Surrogate-model predictions

orthorhombic CaH2(001) with a perovskite Ti3AlC(100) overlayer | ML-r2SCAN+rVV10 (remark: this method failed a lab check: work of separation) | ideal work of separation 1.31 J/m^2
β-Mo2N(100) with a body-centered tetragonal In(101) overlayer | ML-r2SCAN+rVV10 | ideal work of separation 2.16 J/m^2
tetragonal BaTe3(001) with a cubic CsPbCl3(100) overlayer | ML-r2SCAN+rVV10 | ideal work of separation 0.23 J/m^2
orthorhombic Pd3S(001) with a bcc Li(110) overlayer | ML-r2SCAN+rVV10 | ideal work of separation 3 J/m^2